# Values estimated by a neural network for known or invented materials (not simulated directly)

TiAl(101) on HfSi(210) (FeB structure) was studied in ML-r²SCAN+rVV10 (remark: this method failed a lab check), where its work of separation equals 3.08 J/m².
the Sb (0001)–V-terminated V₃Si (001) interface was studied in ML-r²SCAN+rVV10 (remark: this method failed a lab check), where its work of separation equals 2.02 J/m².
Within ML-r²SCAN+rVV10, the W (110)–ReB₂ (112̄0) interface (remark: this method failed a lab check) is found to have a work of separation of 5.91 J/m².
Within ML-r²SCAN+rVV10, the Nb (110)–W-terminated WC (0001) interface (remark: this method failed a lab check) is found to have a work of separation of 5.22 J/m².
Within ML-r²SCAN+rVV10, the Mg (0001)–MgGa₂O₄ (001) interface (remark: this method failed a lab check) is found to have a work of separation of 0.84 J/m².
Within ML-r²SCAN+rVV10, La(111) on TaC(001) (rock salt structure) (remark: this method failed a lab check) is found to have a work of separation of 2.45 J/m².
Os(0001) on MgSiN2(100) (β-NaFeO2 structure) was studied in ML-r²SCAN+rVV10 (remark: this method failed a lab check), where its work of separation equals 2.54 J/m².
the Mo (110)–HfSiO₄ (101) interface was studied in ML-r²SCAN+rVV10 (remark: this method failed a lab check), where its work of separation equals 1.68 J/m².